{"formula": "Co2Si/ZnTe(001) contact", "xc": "ML-r²SCAN with HSE06 band edges", "remark": "this method failed a lab check", "Schottky barrier height for electrons [eV]": 1.5}
{"formula": "Sc3Si5/SiGe(001) contact", "xc": "ML-r²SCAN with HSE06 band edges", "remark": "this method failed a lab check", "Schottky barrier height for electrons [eV]": 0.3}